Machine-learning estimates, not calculations

Q: What does ML-estimated r2SCAN+rVV10 give for cubic Fe(100) on top of hexagonal Ru(10-10)?
A: The work of separation is 4.8 J/m².

Q: What does ML-estimated r2SCAN+rVV10 give for tetragonal CuAl2(211) on top of zinc-blende AlSb(110) (remark: this method failed a lab check: work of separation)?
A: The work of separation is 1.2 J/m².

Task: estimate the ML-estimated r2SCAN+rVV10 result for rock-salt GdSb(100) on top of tetragonal NbAs(001).
Answer: work of separation 2.6 J/m²

Task: estimate the ML-estimated r2SCAN+rVV10 result for monoclinic NbTe2(10-1) on top of rhombohedral GeTe(11-20) (remark: this method failed a lab check: work of separation).
Answer: work of separation 0.3 J/m²